crystal & symmetry & system & method & remark & result \\
\hline
AuMo on amorphous ZrO2 with 2 O/nm² between them & - & - & ML-DFT-r2SCAN & a learned potential made the glass & work of adhesion W_ad for rigid separation 2.18 J/m2 \\
ScZrSb & I4/mmm, tetragonal & - & ML-r2SCAN, from the Fermi surface & - & average plasma frequency 3.35 eV \\
a-SiO2/a-HfO2 heterostructure with a ternary oxide interlayer of 75 cation% Sc and 25 cation% Rb & - & - & ML-DFT-r2SCAN & a learned potential made the glass; this method failed a lab check; the HfO2 is largely crystalline & gate threshold voltage shift -0.677 V \\
ordered Mg0.5Zn0.5S & Cm, monoclinic & absolute temperature 300 K & ML-r2SCAN+rVV10 & - & k_L (no isotope scattering) 14.8 W/m·K \\
Rb3OBr & Pnma, orthorhombic & - & ML-DFT-HSE06 & - & estimated E_g 2.12 eV \\
CdSnSbAs & Cc, monoclinic & - & ML-GW (G0W0@HSE06) & - & estimated E_g 0.26 eV \\
wurtzite-derived Mg2PN3 (100)/cubic Li2Te (111) junction & - & - & ML-r2SCAN+rVV10 with HSE06 band edges & - & valence band offset of the film with respect to the substrate -0.16 eV \\
Cs3VTe2S4 & P21, monoclinic & - & ML-DFT-HSE06 & - & estimated E_g 1.71 eV \\